# Approximate values from a learned model for materials that may not exist (not calculations)

[ML-HSE06 hybrid DFT] Ir₂Co₄In₁₂Al₂O₁₉(130) slab (C2/m), from the bulk band edges: E_vac − E_VBM = 5.0 eV
[ML-r2SCAN+rVV10] PtO₄(010) slab (C2/m): surface energy γ = 0.3 J/m²
[ML-r2SCAN meta-GGA] AlBaSi₄O₃N₅(100) slab (Cmc2₁), from the bulk band edges: E_vac − E_VBM = 6.3 eV
[ML-r2SCAN+rVV10 with HSE06 band edges] P42/mnm RuO2(110) on R-3m MgAl2Se4(0001) (remark: this method failed a lab check): electron Schottky barrier = 1.6 eV
[ML-r2SCAN meta-GGA] V₃In/a-Al₂O₃ (remark: a learned potential made the glass): unrelaxed W_sep = 1.0 J/m²
[ML-HSE06 hybrid DFT] SrLaCu2O5 (P4/mmm): estimated band gap = 0.0 eV
[ML-r2SCAN meta-GGA] amorphous Ca₀.₇Ti₀.₁₉B₀.₀₇La₀.₀₄ (remark: a learned potential made the glass; the modulus is about 15% above a fully relaxed glass's): Young modulus = 21 GPa
[ML-HSE06 hybrid DFT] amorphous S₀.₈₈Ge₀.₁₂ (remark: a learned potential made the glass): estimated band gap (tail states excluded) = 3.2 eV
[ML-r2SCAN+rVV10 with HSE06 band edges] spinel Al₂ZnS₄, oxygen atom occupying a sulfur lattice site (O_S) (remark: further charges may be stable): charge-state transition level (0/-1) referenced to the VBM = 3.6 eV
[ML-r2SCAN+rVV10] Cd₄Te₃S(010) slab (Pmn2₁): surface energy γ = 0.4 J/m²
[ML-r2SCAN with HSE06 band edges] SrMoO4 (I41/a), interstitial H, in the growth that favours it most (remark: further charges may be stable): formation energy for EF in the middle of the band gap = 0.7 eV
[ML-r2SCAN and r2SCAN+rVV10] CsSb₂ (C2/m): static dielectric constant = 11
[ML-r2SCAN meta-GGA] amorphous Si₀.₆₁P₀.₂₂Co₀.₁₇ (remark: a learned potential made the glass; the modulus is about 15% above a fully relaxed glass's): Young modulus = 113 GPa
[ML-r2SCAN+rVV10] GeTe bilayer (remark: this method failed a lab check): energy per unit area required to separate the layers = 0.34 J/m²
[ML-HSE06 hybrid DFT] Si₂O₃Cl₂ (Pm), interstitial oxygen (Oᵢ) (remark: further charges may be stable): charge-state transition level (+1/0) referenced to the VBM = 1.0 eV
[ML-r2SCAN meta-GGA] In₂Sc₃ (P4/mmm): G = 39 GPa
[ML-r2SCANh] NpUNa₂N₄ (Amm2): E_f = -1.2 eV/atom
[ML-r2SCAN+D3] amorphous S₀.₇Ge₀.₂₃Ga₀.₀₇ (remark: a learned potential made the glass): estimated band gap (tail states excluded) = 2.2 eV
[ML-r2SCAN+rVV10 with HSE06 band edges] P-3m1 ZrSe2(0001) on I4/mmm Ca4As2O(001): valence band offset of ZrSe₂ with respect to Ca₄As₂O = -0.4 eV
[ML-HSE06 hybrid DFT] amorphous Si76Al12Ta12 oxide (remark: a learned potential made the glass): estimated bandgap energy with band tails included = 5.2 eV
[ML-r2SCAN meta-GGA] amorphous Si₀.₄₁B₀.₃₉Ti₀.₂O₁.₈ (remark: a learned potential made the glass): dielectric constant κ (static) = 5.2
[ML-r2SCAN+rVV10] amorphous InGaSnOx (In:Ga:Sn = 75:14:11) (remark: a learned potential made the glass): Young modulus = 112 GPa
[ML-r2SCAN on a learned potential's paths] RuZr₄N₂ (Cmcm), vacancy-mediated nitrogen self-diffusion, path: the easiest: migration barrier Em = 2.8 eV
[ML-r2SCAN+rVV10] ZnCs₂GeSe₄ (C2/c), temperature: 300: Tr(κL)/3 of the isotopically pure material at 300 K (BTE, r2SCAN functional) = 0.4 W/m-K
[ML-r2SCAN+U and HSE06] Li2CoMo2O8 (P-1): static dielectric constant = 11
[ML-r2SCAN+rVV10 with HSE06 band edges] cubic CdSe (110) grown on RuGe (110): valence band offset of CdSe with respect to RuGe = -1.3 eV
[ML-r2SCAN+rVV10] amorphous Y₀.₇₇Si₀.₂₃O₁.₆₁ (remark: a learned potential made the glass): Young modulus = 106 GPa
[ML-r2SCAN meta-GGA] Ir₃Ni₃Fe₂Ba(112) slab (C2/m): surface energy γ = 1.5 J/m²
[ML-r2SCAN+rVV10] TlNaS₃(2-11) slab (P-1), from the bulk band edges: E_vac − E_VBM = 4.8 eV
[ML-r2SCAN meta-GGA] Ir₃Si/a-HfSiO₄ (remark: a learned potential made the glass; this method failed a lab check): metal gate effective work function = 5.0 eV
[ML-r2SCAN meta-GGA] Sr₂P₂Se₆ (P2₁/c): effective mass of electrons = 1.3 m₀
[ML-r2SCAN+U] Mn2Al2O5 (Pna21), (110) surface: E_vac − E_VBM = 4.7 eV